bilayer NiC4N2H8O4
functional: ML-r2SCAN+rVV10
remark: this method failed a lab check
work of separation: 0.55 J/m²

bilayer PbCl4
functional: ML-r2SCAN+rVV10
remark: this method failed a lab check
work of separation: 0.21 J/m²

bilayer PdP2
functional: ML-r2SCAN+rVV10
remark: this method failed a lab check
work of separation: 0.43 J/m²

PbAs2Te4 (2L)
functional: ML-r2SCAN+rVV10
remark: this method failed a lab check
work of separation: 0.34 J/m²

BiAsO3 (2L)
functional: ML-r2SCAN+rVV10
remark: this method failed a lab check
work of separation: 0.37 J/m²

ThTe3 (2L)
functional: ML-r2SCAN+rVV10
remark: this method failed a lab check
work of separation: 0.29 J/m²

2L-MoNI (SG 59)
functional: ML-r2SCAN+rVV10
remark: this method failed a lab check
work of separation: 0.31 J/m²

NbRuS4 (2L)
functional: ML-r2SCAN+rVV10
remark: this method failed a lab check
work of separation: 0.37 J/m²

Nb3RhS8 (2L)
functional: ML-r2SCAN+rVV10
remark: this method failed a lab check
work of separation: 0.36 J/m²

bilayer CdF(OH)
functional: ML-r2SCAN+rVV10
remark: this method failed a lab check
work of separation: 0.55 J/m²

AgTe2Cl (2L)
functional: ML-r2SCAN+rVV10
remark: this method failed a lab check
work of separation: 0.37 J/m²

bilayer NbNiSe5
functional: ML-r2SCAN+rVV10
remark: this method failed a lab check
work of separation: 0.35 J/m²

bilayer SnPO3F
functional: ML-r2SCAN+rVV10
remark: this method failed a lab check
work of separation: 0.31 J/m²

LiNH3I (2L)
functional: ML-r2SCAN+rVV10
remark: this method failed a lab check
work of separation: 0.27 J/m²

Zn2Al2Te5 (2L)
functional: ML-r2SCAN+rVV10
remark: this method failed a lab check
work of separation: 0.27 J/m²

AsTeS4(SH) (2L)
functional: ML-r2SCAN+rVV10
remark: this method failed a lab check
work of separation: 0.27 J/m²

KC3H3O3 (2L)
functional: ML-r2SCAN+rVV10
remark: this method failed a lab check
work of separation: 0.22 J/m²

bilayer NiC2N2Se2
functional: ML-r2SCAN+rVV10
remark: this method failed a lab check
work of separation: 0.23 J/m²

Ag2IF(H2O) (2L)
functional: ML-r2SCAN+rVV10
remark: this method failed a lab check
work of separation: 0.57 J/m²

NbS2Br2 (2L)
functional: ML-r2SCAN+rVV10
remark: this method failed a lab check
work of separation: 0.22 J/m²

GeSbS4 (2L)
functional: ML-r2SCAN+rVV10
remark: this method failed a lab check
work of separation: 0.27 J/m²

FePS4 (2L)
functional: ML-r2SCAN+rVV10
remark: this method failed a lab check
work of separation: 0.23 J/m²

Co(OH)2 (2L)
functional: ML-r2SCAN+rVV10
remark: this method failed a lab check
work of separation: 0.62 J/m²

NaBr (2L)
functional: ML-r2SCAN+rVV10
remark: this method failed a lab check
work of separation: 0.23 J/m²

Mn2CS2 (2L)
functional: ML-r2SCAN+rVV10
remark: this method failed a lab check
work of separation: 0.34 J/m²

CrSiTe3 (2L)
functional: ML-r2SCAN+rVV10
remark: this method failed a lab check
work of separation: 0.27 J/m²

Cd2Al2Te5 (2L)
functional: ML-r2SCAN+rVV10
remark: this method failed a lab check
work of separation: 0.25 J/m²

bilayer Ni3Si4O10(OH)2
functional: ML-r2SCAN+rVV10
remark: this method failed a lab check
work of separation: 0.29 J/m²

LuSe3 (2L)
functional: ML-r2SCAN+rVV10
remark: this method failed a lab check
work of separation: 0.39 J/m²

Bi2Te3 (2L)
functional: ML-r2SCAN+rVV10
remark: this method failed a lab check
work of separation: 0.30 J/m²

bilayer CoNiTe4
functional: ML-r2SCAN+rVV10
remark: this method failed a lab check
work of separation: 0.71 J/m²

NiAsS (2L)
functional: ML-r2SCAN+rVV10
remark: this method failed a lab check
work of separation: 0.49 J/m²